compound & space group & method & result \\
\hline
LiLa2AgTe4 & P-4 & ML-r2SCAN & ε$_∞$ 9 \\
In$_8$O$_{15}$W & R$\bar{3}$ & ML-r2SCAN & electronic contribution to the dielectric constant from r2SCAN 4.8 \\
ClFe$_3$O$_8$Pb$_4$ & P4/mbm & ML-HSE06, on the structure from r2SCAN+U & ε$_∞$ 6.0 \\
Sr2HgSbP & Cmc21 & ML-r2SCAN & electronic contribution to the dielectric constant from r2SCAN 11 \\
AlMn$_2$O$_6$P & Pnma & ML-r2SCAN+U and HSE06 & ε$_∞$ 3.0 \\
O$_4$P$_2$Pr$_4$S$_5$ & P1 & ML-r2SCAN & electronic contribution to the dielectric constant from r2SCAN 5.6 \\
AsN$_3$Sn & P2$_1$ & ML-r2SCAN & electronic contribution to the dielectric constant from r2SCAN 5.1 \\
Al$_2$BaMgO$_5$ & P4/mbm & ML-HSE06 & ε$_∞$ 3.0 \\
BeSb$_2$Si & I$\bar{4}$2d & ML-HSE06 & ε$_∞$ 11 \\
NaO$_4$Se & C2/c & ML-r2SCAN and HSE06 & ε$_∞$ 2.4 \\
In$_2$NaSe$_5$Si & P$\bar{3}$ & ML-r2SCAN & electronic contribution to the dielectric constant from r2SCAN 6.1 \\
CuSc3O5 & C2/c & ML-HSE06 & ε$_∞$ 4.3 \\